Predictions of a model fitted to DFT for possibly hypothetical materials (not simulated directly):

Compound	Symmetry	Case	Functional	Remark	Result
orthorhombic Rb3AsS4 (rubidium thioarsenate)	Pnma, no. 62	-	ML-r2SCAN and r2SCAN+rVV10	-	electronic permittivity 3.5
rhombohedral BaHf(BO3)2	R-3c, no. 167	Al substitutional on B (Al_B), growth conditions giving the lowest defect formation energy	ML-r2SCAN with HSE06 band edges	further charges may be stable	formation energy with Fermi level in mid gap 1.3 eV
amorphous Al62Ge38 oxide	-	-	ML-r2SCAN with HSE06's shift	a learned potential made the glass; this method failed a lab check	estimated Tauc gap 4.6 eV
GaSr on a-HfO2	-	-	ML-DFT-r2SCAN	a learned potential made the glass; this method failed a lab check	effective work function 3.2 eV
SrSn0.5Ti0.5O3–LaScO3 heterointerface, strained to KTaO3 (001)	-	-	an ML model of a dielectric-dependent hybrid+SOC	this method failed a lab check	hole barrier from the first layer into the second -0.3 eV
amorphous SiO2/HfO2 with an oxide layer of 75% Pa and 25% V	-	-	ML-DFT-r2SCAN	a learned potential made the glass; this method failed a lab check; the HfO2 is largely crystalline	threshold shift -0.26 V
Cd3Cr on amorphous ZrO2	-	-	ML-DFT-r2SCAN	a learned potential made the glass; this method failed a lab check	effective work function 3.9 eV
rhombohedral ZnMg4Te5	R3m, no. 160	temperature: 300	ML-r2SCAN+rVV10	-	mean lattice thermal conductivity with one isotope of each element at 300 K by the Boltzmann equation in r2SCAN 10 W/(m K)
triclinic Cs2Tb3AgGe3O12	P1, no. 1	-	ML-PBE0	4f levels left out	estimated band gap 5.0 eV
monoclinic Ca2InBiP	P2_1/m, no. 11	-	ML-r2SCAN+rVV10	-	estimated band gap 0.0 eV
Ca4Pt5P5	Cmcm	-	ML-DFT-r2SCAN	-	bulk modulus 116 GPa
tetragonal NaSr2BiF8(112) surface	I4/mmm, no. 139	-	ML-DFT-r2SCAN	-	ionization energy 7.4 eV
orthorhombic Tb2MgS4	Cmc2_1, no. 36	-	ML-DFT-r2SCAN	-	bulk modulus 77 GPa
monoclinic Sn2SeS(001) surface	P2_1/m, no. 11	from the bulk band edges	ML-DFT-HSE06	-	ionization energy 4.7 eV
monoclinic MgAl2Cu3O7	P2_1/c, no. 14	-	ML-r2SCAN+U and HSE06	-	static dielectric constant 10
a-Si–Hf–P–O (29.1 at.% Si, 2.3 at.% Hf, 1.7 at.% P and 66.9 at.% O)	-	-	ML-r2SCAN+rVV10	a learned potential made the glass	formation energy -3.0 eV/atom